Values estimated by a neural network for materials that may not exist (not simulated directly)

When a (010)-oriented surface of MgBe2S3 [Cmc2_1] is calculated with an ML model of the study of adsorption in HSE06 (starting from r2SCAN+rVV10's structures), the adsorption energy of O by HSE06 is 1.53 eV. When a (11-1)-oriented surface of Rh3P4 [C2/m] is calculated with ML-BEEF-vdW, on RPBE's structures, the adsorption energy of H by BEEF-vdW is -0.13 eV. We ran ML-r2SCAN meta-GGA on a (001)-oriented surface of La2PbN [P4/nmm] and found that its adsorption energy of OH by r2SCAN is -1.21 eV. When the (0001) surface of Mo2TeSe2S [P3m1] is calculated with ML-RPBE, the adsorption energy of H by RPBE is 0.65 eV. We ran an ML model of the study of adsorption in HSE06 (starting from r2SCAN's structures) on a (100)-oriented surface of CuSe6Br2 [P-1] and found that its adsorption energy of N by HSE06 is 2.46 eV. We ran an ML model of the study of adsorption in HSE06 (starting from r2SCAN's structures) on a (101)-oriented surface of CaLaN4 [I4_1/amd] and found that its adsorption energy of F by HSE06 is -1.58 eV. We ran ML-r2SCAN meta-GGA on the (105) surface of Ni5Ge4Si [P4/mmm] and found that its adsorption energy of C by r2SCAN is 3.14 eV. We ran ML-r2SCAN meta-GGA on a (100)-oriented surface of Zr4CoZn [P4/mcc] and found that its adsorption energy of H by r2SCAN is -1.06 eV. We ran ML-RPBE on the (311) surface of BeNiO2 [Fdd2] and found that its adsorption energy of OOH by RPBE is 3.40 eV. When a (010)-oriented surface of SrSi2Ga5 [Immm] is calculated with ML-RPBE, the adsorption energy of H by RPBE is -0.03 eV. When a (110)-oriented surface of WNb3 [Fm-3m] is calculated with an ML model of the study of adsorption in HSE06 (starting from r2SCAN's structures), the adsorption energy of H by HSE06 is -1.08 eV. We ran ML-RPBE on the (0001) surface of Sc3Bi2Te [P-3m1] and found that its adsorption energy of OH by RPBE is -1.99 eV. We ran ML-r2SCAN meta-GGA on a (110)-oriented surface of AgZnPS4 [Pna2_1] and found that its adsorption energy of O by r2SCAN is 1.68 eV. When a (101)-oriented surface of IrPd3In4 [P4/mmm] is calculated with ML-r2SCAN meta-GGA, the adsorption energy of S by r2SCAN is -1.17 eV. We ran an ML model of the study of adsorption in HSE06+D4 (starting from r2SCAN's structures) on the (131) surface of O2Zn [C2/m] and found that its adsorption energy of H by HSE06+D4 is -0.72 eV. We ran an ML model of the study of adsorption in HSE06+D4 (starting from r2SCAN's structures) on a (111)-oriented surface of Cr20Sb3B6 [Fm-3m] and found that its adsorption energy of H by HSE06+D4 is -1.16 eV.